Estimates for ideal, clean interfaces

According to ML-predicted r2SCAN+rVV10, orthorhombic Pd$_{3}$S (001)/orthorhombic Ru$_{2}$Si (100) has a work of separation W$_{sep}$ of 3.45 J/m^2.
According to ML-predicted r2SCAN+rVV10, tetragonal Sn (110)/tetragonal Nb$_{4}$O$_{5}$ (101) has a work of separation W$_{sep}$ of 1.91 J/m^2.
According to ML-predicted r2SCAN+rVV10, monoclinic MoO$_{2}$ (100)/L12 NbRh$_{3}$ (110) has a work of separation W$_{sep}$ of 2.36 J/m^2.
According to ML-predicted r2SCAN+rVV10, Fd-3m YIr2(110) on P63/mmc Os(0001) has a work of separation W$_{sep}$ of 4.52 J/m^2.
At the ML-predicted r2SCAN+rVV10 level, cubic NbO (100)/rhombohedral CuAlO$_{2}$ (01$\bar{1}$2) (remark: this method failed a lab check: work of separation) shows a work of separation W$_{sep}$ of 2.06 J/m^2.
According to ML-predicted r2SCAN+rVV10, Pnma NiGe(001) on Pnma SrCO3(100) (remark: this method failed a lab check: work of separation) has a work of separation W$_{sep}$ of 0.64 J/m^2.
According to ML-predicted r2SCAN+rVV10, C49 ZrSi$_{2}$ (010)/cubic PtAl (100) has a work of separation W$_{sep}$ of 2.84 J/m^2.
According to ML-predicted r2SCAN+rVV10, hexagonal Mg (0001)/tetragonal Ir$_{3}$Si (101) has a work of separation W$_{sep}$ of 3.54 J/m^2.
At the ML-predicted r2SCAN+rVV10 level, the ScB$_{2}$ (10$\bar{1}$1) (aluminium diboride type)/Ag (001) interface (remark: this method has passed no lab check, and failed one on pairs that react) shows a work of separation W$_{sep}$ of 2.18 J/m^2.
At the ML-predicted r2SCAN+rVV10 level, Pm-3m TiTc(100) on C2/m Ti8Se3(20-1) shows a work of separation W$_{sep}$ of 5.76 J/m^2.
At the ML-predicted r2SCAN+rVV10 level, Fm-3m NiSi2(110) on P6/mmm LaGa2(0001) shows a work of separation W$_{sep}$ of 2.64 J/m^2.
According to ML-predicted r2SCAN+rVV10, orthorhombic TiSi (110)/tetragonal TmOI (001) (remark: this method failed a lab check: work of separation) has a work of separation W$_{sep}$ of 0.39 J/m^2.